ML-r²SCAN+rVV10 with HSE06 band edges predicts that Fm-3m Li2S(110) on R-3m KTbS2(10-14) (remark: 4f levels left out) has a valence offset (film less substrate) of -0.21 eV. ML-r²SCAN+rVV10 with HSE06 band edges gives the Fm$\bar{3}$m RbF(100)/F$\bar{4}$3m GaP(110) interface, coincidence cell 2 a valence offset (film less substrate) of -2.47 eV.